Output of a DFT surrogate for real and hypothetical materials (not simulated directly).

[ML-r²SCAN+rVV10] amorphous Zn60Al30Co10 oxide (remark: a learned potential made the glass): density = 4.66 g/cm³
[ML-r²SCAN+rVV10] amorphous Zr23Se50S27 (remark: a learned potential made the glass): density = 4.35 g/cm³
[ML-r²SCAN+rVV10] glassy As34Sb4Te51Se11 (at.%) (remark: a learned potential made the glass): density = 5.33 g/cm³
[ML-r²SCAN] a-Zr47W43Ni10 (at.%) (remark: a learned potential made the glass): density = 11.35 g/cm³